## GaAlBa2 in #123
ML-DFT (r2SCAN) results
remark: probably metallic, and in good metals electrons carry most of the heat
minimum lattice thermal conductivity κ_min: 0.38 W m⁻¹ K⁻¹

## Ir2NbTa5 in #115
ML-DFT (r2SCAN) results
remark: probably metallic, and in good metals electrons carry most of the heat
minimum lattice thermal conductivity κ_min: 0.9 W m⁻¹ K⁻¹

## Bi2ZnZr2MgO12 in #15
ML-DFT (r2SCAN) results
minimum lattice thermal conductivity κ_min: 1.2 W m⁻¹ K⁻¹

## Eu4MgRh3O12 in P-1
ML-DFT (r2SCAN) results
remark: probably metallic, and in good metals electrons carry most of the heat
minimum lattice thermal conductivity κ_min: 1.2 W m⁻¹ K⁻¹

## BaSr5Ag3Pd15 in R-3m
ML-DFT (r2SCAN) results
remark: probably metallic, and in good metals electrons carry most of the heat
minimum lattice thermal conductivity κ_min: 0.60 W m⁻¹ K⁻¹

## PdSnCa in #12
ML-DFT (r2SCAN) results
remark: probably metallic, and in good metals electrons carry most of the heat
minimum lattice thermal conductivity κ_min: 0.54 W m⁻¹ K⁻¹

## AuCuRhMn in #119
ML-DFT (r2SCAN) results
remark: probably metallic, and in good metals electrons carry most of the heat
minimum lattice thermal conductivity κ_min: 0.8 W m⁻¹ K⁻¹

## Zn7Nb in #225
ML-DFT (r2SCAN) results
remark: probably metallic, and in good metals electrons carry most of the heat
minimum lattice thermal conductivity κ_min: 0.8 W m⁻¹ K⁻¹

## C14H14Cu2F2N4 in #2
ML-r2SCAN+rVV10 results
minimum lattice thermal conductivity κ_min: 1.0 W m⁻¹ K⁻¹

## Zr4Zn3CuRe6Ni2 in P4/n
ML-DFT (r2SCAN) results
remark: probably metallic, and in good metals electrons carry most of the heat
minimum lattice thermal conductivity κ_min: 0.9 W m⁻¹ K⁻¹

## GaGeBr in #63
ML-r2SCAN+rVV10 results
minimum lattice thermal conductivity κ_min: 0.44 W m⁻¹ K⁻¹

## V8InY7O32 in #82
ML-DFT (r2SCAN) results
minimum lattice thermal conductivity κ_min: 1.4 W m⁻¹ K⁻¹

## SrAl2Si6 in P6/mmm
ML-DFT (r2SCAN) results
remark: probably metallic, and in good metals electrons carry most of the heat
minimum lattice thermal conductivity κ_min: 1.0 W m⁻¹ K⁻¹

## Mn3V2BIr7 in #225
ML-DFT (r2SCAN) results
remark: probably metallic, and in good metals electrons carry most of the heat
minimum lattice thermal conductivity κ_min: 1.1 W m⁻¹ K⁻¹

## Ca8Rh5C12 in C2/m
ML-DFT (r2SCAN) results
remark: probably metallic, and in good metals electrons carry most of the heat
minimum lattice thermal conductivity κ_min: 1.0 W m⁻¹ K⁻¹

## Ta2Sc2Mg3HfN9 in #2
ML-DFT (r2SCAN) results
remark: probably metallic, and in good metals electrons carry most of the heat
minimum lattice thermal conductivity κ_min: 1.7 W m⁻¹ K⁻¹

## Li7Y4MnGe7Pt in P4/nmm
ML-DFT (r2SCAN) results
remark: probably metallic, and in good metals electrons carry most of the heat
minimum lattice thermal conductivity κ_min: 0.9 W m⁻¹ K⁻¹

## In4C2I9Cl3O2 in #225
ML-DFT (r2SCAN) results
minimum lattice thermal conductivity κ_min: 0.25 W m⁻¹ K⁻¹

## Tl2K2Te2Se in #12
ML-r2SCAN+rVV10 results
minimum lattice thermal conductivity κ_min: 0.25 W m⁻¹ K⁻¹

## ScV3Te2Se2 in P-31m
ML-DFT (r2SCAN) results
minimum lattice thermal conductivity κ_min: 0.70 W m⁻¹ K⁻¹

## Mn3Al2Si in #166
ML-DFT (r2SCAN) results
remark: probably metallic, and in good metals electrons carry most of the heat
minimum lattice thermal conductivity κ_min: 1.5 W m⁻¹ K⁻¹

## CdBr2 in P42/nmc
ML-r2SCAN+rVV10 results
minimum lattice thermal conductivity κ_min: 0.27 W m⁻¹ K⁻¹

## Cu2ScSr2TlO7 in #123
ML-DFT (r2SCAN) results
minimum lattice thermal conductivity κ_min: 1.2 W m⁻¹ K⁻¹

## SnMg6As2O12 in #61
ML-DFT (r2SCAN) results
minimum lattice thermal conductivity κ_min: 1.6 W m⁻¹ K⁻¹

## W6Sn2Zr3Y in #47
ML-DFT (r2SCAN) results
remark: probably metallic, and in good metals electrons carry most of the heat
minimum lattice thermal conductivity κ_min: 0.72 W m⁻¹ K⁻¹

## LaSr2Ba3Te6 in #12
ML-r2SCAN+rVV10 results
remark: probably metallic, and in good metals electrons carry most of the heat
minimum lattice thermal conductivity κ_min: 0.37 W m⁻¹ K⁻¹

## Zr2Ta3Mn8Fe2 in Pm
ML-DFT (r2SCAN) results
remark: probably metallic, and in good metals electrons carry most of the heat
minimum lattice thermal conductivity κ_min: 1.0 W m⁻¹ K⁻¹

## Ga2Rh3W in #123
ML-DFT (r2SCAN) results
remark: probably metallic, and in good metals electrons carry most of the heat
minimum lattice thermal conductivity κ_min: 1.1 W m⁻¹ K⁻¹

## Ga4La3 in #71
ML-DFT (r2SCAN) results
remark: probably metallic, and in good metals electrons carry most of the heat
minimum lattice thermal conductivity κ_min: 0.54 W m⁻¹ K⁻¹

## RhS2Zr3 in #189
ML-DFT (r2SCAN) results
remark: probably metallic, and in good metals electrons carry most of the heat
minimum lattice thermal conductivity κ_min: 0.9 W m⁻¹ K⁻¹

## Rh4Cu3 in P3m1
ML-DFT (r2SCAN) results
remark: probably metallic, and in good metals electrons carry most of the heat
minimum lattice thermal conductivity κ_min: 1.2 W m⁻¹ K⁻¹

## Al7Ga5 in #92
ML-DFT (r2SCAN) results
remark: probably metallic, and in good metals electrons carry most of the heat
minimum lattice thermal conductivity κ_min: 0.72 W m⁻¹ K⁻¹